At the ML-r²SCAN level, K2CAsPO7 (space group P2_1/m, monoclinic) shows a predicted electronic band gap of 4.88 eV.

At the ML-r2SCAN+U level, Co3GeO4 (space group Pm-3m, cubic) shows a predicted electronic band gap of 0.68 eV.

At the ML-r²SCAN level, NiRu4Ge3 (space group I4/mmm) shows a predicted electronic band gap of 0.00 eV.

At the ML-r²SCAN level, La4AgZn (space group P4/mmm) shows a predicted electronic band gap of 0.00 eV.

At the ML-r2SCAN+rVV10 level, VNiGa23Al8Sn32 (space group Cm, monoclinic) shows a predicted electronic band gap of 0.00 eV.

At the ML-PBEsol level, TcGe2 (space group C2/m, monoclinic) shows a predicted electronic band gap of 0.00 eV.

At the ML-r2SCAN+D4 level, AtBr (space group Cmc2_1, orthorhombic) shows a predicted electronic band gap of 1.41 eV.

According to ML-r²SCAN, Dy2In3Co2Ir2 (space group P4/mmm, tetragonal) (remark: 4f levels left out) has a predicted electronic band gap of 0.00 eV.